Estimates from a network trained on simulations for possibly hypothetical materials (not calculations):

When a-Hf–Zr–Ti–O (24 at.% Hf, 6.3 at.% Zr, 3 at.% Ti and 66.7 at.% O) is calculated with ML-DFT (r2SCAN) (remark: a learned potential made the glass), the static dielectric constant is 20.8.
When the Cr(110)–1L WSe2 interface is calculated with ML-r²SCAN+rVV10 with HSE06 band edges (remark: this method failed a lab check), the Schottky barrier to the conduction band is 0.79 eV.
When CrF6RbSr (Imma) is calculated with ML-r²SCAN+U and HSE06, the static k value is 7.4.
We ran ML-DFT-PBEsol on Ge15Hf24Mo (Imm2) and found that its bulk elastic modulus is 148 GPa.
We ran ML-HSE06 with spin–orbit coupling on the junction between GaSb and In0.25Al0.75As0.3125Sb0.6875, strained to InAs0.5P0.5 (001) (remark: this method failed a lab check) and found that its E_v(first layer) - E_v(second layer) is 0.50 eV.
We ran ML-r²SCAN+rVV10 with HSE06 band edges on GaAs(110) covered by TbMg(110) (remark: this method failed a lab check; 4f levels left out) and found that its Schottky barrier to the conduction band is 0.54 eV.
We ran ML-r²SCAN+rVV10 on a-Nb–Si–O (26.1 at.% Nb, 2.9 at.% Si and 71 at.% O) (remark: a learned potential made the glass) and found that its Young's modulus is 62 GPa.
We ran ML-DFT (r2SCAN) on CaLa on amorphous HfSiO4 (remark: a learned potential made the glass) and found that its work of adhesion W_ad for rigid separation is 2.83 J/m^2.
We ran ML-DFT (r2SCAN) on NiPr3Te (P21/m) (remark: 4f levels left out) and found that its estimated E_g is 0.00 eV.
We ran ML-r²SCAN+rVV10 with HSE06 band edges on MgGeN2(010) covered by Y3Ge5(011) (remark: this method failed a lab check) and found that its Schottky barrier to the conduction band is 1.74 eV.
We ran ML-DFT (r2SCAN) on one germanium and one vanadium atom with their lattice sites swapped in Ge3V5 (I4/mcm) (charge: 0) and found that its ΔE for site exchange of a nearby atom pair is 2.89 eV.
We ran ML-r²SCAN with HSE06's shift on a-GeSbTe (atomic ratio Ge:Sb:Te = 13:29:58) (remark: a learned potential made the glass; this method failed a lab check) and found that its estimated optical band gap (Tauc) is 0.61 eV.